{"formula": "manganese(II) fluorosulfate", "sg": "P3̄", "xc": "ML-r²SCAN and r²SCAN+rVV10", "high-frequency dielectric constant": 2.3}
{"formula": "Al2 As2 Sr1", "sg": "P2/m", "xc": "ML-HSE06 hybrid DFT", "high-frequency dielectric constant": 9}
{"formula": "Ag1 Cs1 In2 Se4", "sg": "C2/c", "xc": "ML-r²SCAN+rVV10", "predicted VBM–CBM gap [eV]": 1.3}
{"formula": "As7 Ge4 In1 K2", "sg": "Pmn2₁", "xc": "ML-r²SCAN+rVV10", "formation energy [eV per atom]": -0.3}
{"formula": "Al1 Ba3 In2 Pt6", "sg": "Imm2", "xc": "ML-r2SCAN meta-GGA", "G [GPa]": 27}
{"formula": "a-Sn₀.₈Ga₀.₁W₀.₁O₂.₀₅", "xc": "ML-r²SCAN+rVV10", "remark": "a learned potential made the glass", "mass density (ρ) [g/cc]": 6.5}
{"formula": "bcc tungsten", "case": "dilute Ba solute", "xc": "ML-r2SCAN meta-GGA", "E_sol relative to the pure solute element [eV]": 7.3}
{"formula": "LiMgHfNbO6", "sg": "R3", "case": "(10-14) surface, from the bulk band edges", "xc": "ML-r2SCAN meta-GGA", "ionization energy [eV]": 7.8}
{"formula": "La2 Si1 Zn1", "sg": "P2₁/m", "xc": "ML-r2SCAN meta-GGA", "formation energy [eV per atom]": -0.6}
{"formula": "N2 Sc4 Se1 Te2", "sg": "C2/m", "case": "(201̄) facet, from the bulk band edges", "xc": "ML-r2SCAN meta-GGA", "ionization energy [eV]": 4.9}
{"formula": "fcc copper", "case": "dilute Au solute", "xc": "ML-r2SCAN meta-GGA", "E_sol relative to the pure solute element [eV]": 0.1}
{"formula": "RuAl(110) on SnO2-ended BaSnO3(001) (cubic perovskite structure)", "xc": "ML-r²SCAN+rVV10", "remark": "this method failed a lab check", "ideal work of separation [J/m²]": 2.2}
{"formula": "Ni₄₈Ta₁₁Y₄₁ metallic glass", "xc": "ML-r2SCAN meta-GGA", "remark": "a learned potential made the glass; the modulus is about 15% above a fully relaxed glass's", "modulus of elasticity [GPa]": 59}
{"formula": "Ag1 Cd2 In1 S4", "sg": "Cm", "xc": "ML-HSE06 hybrid DFT", "predicted VBM–CBM gap [eV]": 1.2}
{"formula": "Mg2HgZnSe4", "sg": "I-42m", "case": "Os on Mg's site", "xc": "ML-HSE06 hybrid DFT", "remark": "further charges may be stable", "(1+/0) defect level above the top of the valence band [eV]": 1.2}
{"formula": "LuZr2InO6F2", "sg": "P21", "xc": "ML-HSE06 hybrid DFT", "high-frequency dielectric constant": 3.7}
{"formula": "amorphous Nb97Zn3 oxide", "xc": "ML-r2SCAN meta-GGA", "remark": "a learned potential made the glass", "zero-frequency dielectric constant": 24}
{"formula": "Be2SnSiSb4", "sg": "I-4", "case": "Si on Be's site, in the growth that favours it most", "xc": "ML-r²SCAN with HSE06 band edges", "remark": "further charges may be stable", "defect formation energy at mid-gap [eV]": 1.3}
{"formula": "Ba impurity in Rh at T = 550 K", "xc": "ML-r2SCAN meta-GGA", "grain boundary segregation free energy [eV]": -2.2}
{"formula": "amorphous Zn44Sn29Zr27 oxide", "xc": "ML-r²SCAN+rVV10", "remark": "a learned potential made the glass", "modulus of elasticity [GPa]": 118}
{"formula": "Ca1 Ga2 Hg1 La2 Li2 Te2", "sg": "P2₁/m", "xc": "ML-r2SCAN meta-GGA", "plasma frequency [eV]": 1.5}
{"formula": "Cu3 Mn2 Sn1", "sg": "R3̄m", "case": "(011̄8) facet", "xc": "ML-RPBE", "RPBE adsorption energy of C [eV]": 2.5}
{"formula": "Pd4 Pt4 Sn1", "sg": "I4/mmm", "xc": "ML-r²SCAN+rVV10", "formation energy [eV per atom]": -0.2}
{"formula": "Ca4 N1 Ti1", "sg": "Cmcm", "xc": "ML-r²SCAN+rVV10", "predicted VBM–CBM gap [eV]": 0.0}